Predictions of a model fitted to DFT for real and hypothetical materials (not calculations):

According to ML-r2SCAN+rVV10, As0.54Se0.46 glass (remark: a learned potential made the glass) has a Young's modulus of 16 GPa.
At the ML-r2SCAN level, SrY4ScZn3Sb3 (space group Imm2, orthorhombic) shows a shear modulus of 38 GPa.